Machine-learning estimates, not calculations

Q: What does estimated HSE give for the Ag(Hf)-Fe(Hf) associate in ferroelectric orthorhombic HfO2?
A: The complex binding energy (Fermi level at the host's own trapped hole's level, isolated defects minus complex) is 0.18 eV.

Q: What does ML-estimated HSE give for the Ba(C)-Ga(Si) associate in 4H-SiC (No. 186)?
A: The complex binding energy (Ba(C)⁰ + Ga(Si)¹⁻ → (Ba(C)-Ga(Si))¹⁻, isolated defects minus complex) is 0.67 eV.